compound & space group & functional & result \\
\hline
ordered Ga$_{0.75}$Al$_{0.25}$Sb & P$\bar{4}$3m & ML-r²SCAN+rVV10 & orientation-averaged linear expansion coefficient α(300 K) 5.9 ppm/°C \\
BaCrC & P4/nmm & ML-DFT-r2SCAN & orientation-averaged linear expansion coefficient α(300 K) 12.6 ppm/°C \\
Ba$_{4}$CaZr$_{5}$O$_{15}$ & P4mm & ML-r²SCAN, quasi-harmonic to first order & mean linear thermal expansion coefficient at 300 K from r2SCAN 7.8 ppm/°C \\
Na$_{3}$Y$_{2}$ScS$_{6}$ & C2/m & ML-r²SCAN, quasi-harmonic to first order & mean linear thermal expansion coefficient at 300 K from r2SCAN 17.0 ppm/°C \\
Hf$_{7}$SiN$_{8}$ & Fm$\bar{3}$m & ML-DFT-r2SCAN & orientation-averaged linear expansion coefficient α(300 K) 7.6 ppm/°C \\
WFe$_{5}$P$_{3}$ & P31m & ML-r²SCAN, quasi-harmonic to first order & mean linear thermal expansion coefficient at 300 K from r2SCAN 10.5 ppm/°C \\
LaOCl & P2$_{1}$/c & ML-DFT-r2SCAN & orientation-averaged linear expansion coefficient α(300 K) 13.2 ppm/°C \\
Er$_{5}$Ni$_{18}$Sb$_{2}$C$_{4}$ & Ibam & ML-r²SCAN, quasi-harmonic to first order & mean linear thermal expansion coefficient at 300 K from r2SCAN 10.8 ppm/°C \\